NiMoO(PO4)2 (Pnma) by ML-PBEsol+U → static permittivity 8.0
Mn3B7O13F (R3c, no. 161) by ML-r²SCAN+U and HSE06 → static permittivity 7.1